{"formula": "HfW5In4", "sg": "P4/mmm", "xc": "ML-r²SCAN", "speed of longitudinal sound waves [km s⁻¹]": 4.15}
{"formula": "LaZrPd6", "sg": "P4/mmm", "xc": "ML-r²SCAN", "optical absorption per unit volume of a small spherical particle in water between 700 and 1350 nm [μm²/μm³]": 2.31}